About these data: all values are estimated by a machine-learned model of the named method and are neither calculated nor measured. Some random noise has been added.

When a gold substitutional adjacent to an oxygen substitutional in Ge (germanium) is treated with ML-estimated HSE06, the binding energy (positive if they attract) (between neutral defects) is 1.0 eV.
The ML-estimated HSE06 number for the E_bind for neutral defects (positive means attraction) of a defect pair of interstitial Ni and interstitial O in Ge is 0.3 eV.
In the ML-estimated HSE06 description of an interstitial Ta atom complexed with Ge-site Re in zincblende Si0.5Ge0.5 (F-43m, chemically ordered alloy), the binding energy (positive if they attract) (between neutral defects) is 2.3 eV.
The ML-estimated HSE06 data give the interstitial-to-cluster binding energy for a single B4V defect in elemental silicon-I with an interstitial nitrogen atom attached (remark: all defects neutral) as 2.13 eV.
Evaluating the total association energy (energy released when the vacancy and all dopants come together, all species neutral) for a vacancy decorated with two As and one B on adjacent substitutional sites in diamond cubic Si with ML-estimated HSE06 gives about 4.2 eV.
Within ML-estimated HSE06, the stepwise interstitial binding energy for a complex of one vacancy and four Te on adjoining lattice sites in diamond-cubic Ge (Fd-3m) with an interstitial lithium atom attached (remark: all defects neutral) comes to 0.5 eV.
Note that the ML-estimated HSE06 E_bind (isolated defects minus complex) for neutral defects for Be on Ge's site next to interstitial Ru in diamond-cubic Ge (Fd-3m) is 1.8 eV.
The ML-estimated HSE06 functional places the complex binding energy (positive if bound) for neutral pair from neutral constituents for the (Bi_Ge + Cu_i) complex in zincblende Si0.5Ge0.5 (F-43m, modeled as an ordered alloy) at 0.09 eV.
In the ML-estimated HSE06 description of a Mn substitutional on Si neighboring the Fe interstitial in zinc-blende Si0.5Ge0.5 (atomically ordered alloy), the pairing energy (isolated defects minus complex) for neutral pair from neutral constituents is 2.4 eV.
